# Values estimated by a neural network

When Y3AuO6 in R-3 is calculated with ML-r2SCAN (remark: without LO-TO splitting), the maximum zone-center phonon frequency (no LO-TO splitting) is 631 cm⁻¹. We ran ML-r2SCAN on hexagonal AgAu3Si4P4 in P6_3mc, hexagonal (remark: without LO-TO splitting) and found that its maximum zone-center phonon frequency (no LO-TO splitting) is 532 cm⁻¹. We ran ML-r2SCAN+U on hexagonal CuCrTiO4 in P6_3, hexagonal (remark: without LO-TO splitting) and found that its maximum zone-center phonon frequency (no LO-TO splitting) is 731 cm⁻¹. When orthorhombic Ca3BiZn in Pnma, orthorhombic is calculated with ML-r2SCAN+rVV10 (remark: without LO-TO splitting), the maximum zone-center phonon frequency (no LO-TO splitting) is 214 cm⁻¹. We ran ML-r2SCAN+U on monoclinic NaMnFe2(PO4)3 in C2/c, monoclinic (remark: without LO-TO splitting) and found that its maximum zone-center phonon frequency (no LO-TO splitting) is 1160 cm⁻¹. When monoclinic BaSrCrF7 in P2/c, monoclinic is calculated with ML-r2SCAN+U (remark: without LO-TO splitting), the maximum zone-center phonon frequency (no LO-TO splitting) is 589 cm⁻¹. When orthorhombic Y10ScAgP2 in Immm, orthorhombic is calculated with ML-r2SCAN (remark: without LO-TO splitting), the maximum zone-center phonon frequency (no LO-TO splitting) is 246 cm⁻¹. When RaLaAlO4 in P212121 is calculated with ML-r2SCAN (remark: without LO-TO splitting), the maximum zone-center phonon frequency (no LO-TO splitting) is 787 cm⁻¹. We ran ML-r2SCAN+rVV10 on orthorhombic ordered Ca0.8Sr0.2S in Immm, orthorhombic (remark: without LO-TO splitting) and found that its maximum zone-center phonon frequency (no LO-TO splitting) is 298 cm⁻¹. We ran ML-r2SCAN on rhombohedral AgBiS2 in R-3m, rhombohedral (remark: without LO-TO splitting) and found that its maximum zone-center phonon frequency (no LO-TO splitting) is 240 cm⁻¹. When monoclinic RbCaHgBr5 in C2/c, monoclinic is calculated with ML-r2SCAN+rVV10 (remark: without LO-TO splitting), the maximum zone-center phonon frequency (no LO-TO splitting) is 226 cm⁻¹. When HgV2O6 in C2/m is calculated with ML-r2SCAN+U (remark: without LO-TO splitting), the maximum zone-center phonon frequency (no LO-TO splitting) is 945 cm⁻¹.